Crystal, Symmetry, System, Theory, Formation energy [eV]
orthorhombic cadmium aluminum selenide, "Pca2_1, orthorhombic", "neutral Se-site vacancy, Se-rich chemical potentials", ML-r²SCAN+U, 3.05
trigonal Mg2Ca7Sb2Te6, "P-3m1, trigonal", "neutral Te-site vacancy, Te-rich chemical potentials", ML-r²SCAN+rVV10, 4.57
orthorhombic Pt3CuO6, "Cmmm, orthorhombic", "neutral O-site vacancy, O-rich chemical potentials", ML-r²SCAN+U, 2.45
orthorhombic In2BN, "Cmcm, orthorhombic", "neutral N-site vacancy, N-rich chemical potentials", ML-DFT (r2SCAN), 2.80
orthorhombic CrCa2O5, "Pna2_1, orthorhombic", "neutral Cr-site vacancy, Cr-rich chemical potentials", ML-DFT (r2SCAN), 10.23
NiGaSb, R-3m, "neutral Ni vacancy, Ni-rich", ML-DFT (r2SCAN), 0.85
triclinic Mo3O4, "P-1, triclinic", "neutral Mo-site vacancy, Mo-rich chemical potentials", ML-DFT (r2SCAN), 0.89
tetragonal GaMg2CuSe4, "I-42m, tetragonal", "neutral Cu-site vacancy, Cu-rich chemical potentials", ML-r²SCAN+rVV10, 0.66